formula; symmetry; system; theory; remark; result
Tc3CoFe10Ti3Mg2(111) surface; Cmcm; -; an ML model of the study of adsorption in HSE06 (starting from r2SCAN's structures); -; adsorption energy E_ads of CO calculated with the HSE06 hybrid functional -2.4 eV
PtZnSeO6; P-31c; -; ML-r2SCAN+rVV10; -; modulus of rigidity (G) 73 GPa
Ba0.5Sr0.5Hf0.25Ti0.75O3/Ca0.5Pb0.5Sn0.5Ti0.5O3 heterostructure, strained to Ba0.5Ca0.5SnO3 (001); -; -; an ML model of a dielectric-dependent hybrid + spin-orbit coupling; this method failed a lab check; valence band offset of Ba0.5Sr0.5Hf0.25Ti0.75O3 with respect to Ca0.5Pb0.5Sn0.5Ti0.5O3 -0.9 eV
a-Co0.53Ta0.24Al0.14Ba0.09; -; -; ML-r2SCAN; a learned potential made the glass; E_form 0.0 eV atom⁻¹
Na2KPO4; Pmn21; oxygen monovacancy; ML-r2SCAN with HSE06 band edges; further charges may be stable; trap level Et − Ev (0/+) 2.3 eV
melt-quenched amorphous Sn0.76Ga0.17In0.07O1.88; -; -; ML-r2SCAN; a learned potential made the glass; static relative permittivity 14
melt-quenched amorphous As0.28Te0.61S0.11; -; -; ML-r2SCAN; a learned potential made the glass; static relative permittivity 26
P63/mmc Mg(10-10) on I4/mmm Ca4As2O(001); -; -; ML-r2SCAN+rVV10 with HSE06 band edges; this method failed a lab check; electron Schottky barrier 0.4 eV
ThPb3O8; Pbcm; (011) surface, from the bulk band edges; ML-HSE06; -; ionization potential 7.7 eV
AlAs0.375P0.625/In0.125Ga0.875P on GaAs(001); -; -; ML-HSE06 + spin-orbit coupling; this method failed a lab check; conduction band offset of In0.125Ga0.875P with respect to AlAs0.375P0.625 0.3 eV
1L PtTe2 in contact with VTe2; -; -; ML-r2SCAN+rVV10; -; unrelaxed interfacial cleavage energy 0.3 J/m2
RuAgP; P4/nmm; -; ML-r2SCAN; -; estimated VBM–CBM gap 0.0 eV
Zn5Li4Rb6Br20; P21/m; -; ML-r2SCAN+rVV10; -; mh* 4 m_0
Zn4Ag8Sr; I4/mmm; -; ML-r2SCAN; -; estimated VBM–CBM gap 0.0 eV
LaGe on BeTe(110); -; -; ML-r2SCAN; -; interface energy -0.9 J/m2
V3ScO9(101) surface; P21/m; from the bulk band edges; ML-r2SCAN; -; ionization potential 8.7 eV